compound & space group & method & fraction of incident sunlight absorbed by an opaque specimen [%] \\
\hline
Sr2YAuAg4 & No. 38 & ML-r²SCAN & 35.5 \\
Th3Mg6Sc4In & No. 221 & ML-r²SCAN & 36.9 \\
Ta3TiCo18W2 & P4/mmm & ML-r²SCAN & 37.8 \\
La2Pt8Bi & No. 63 & ML-r²SCAN & 39.0 \\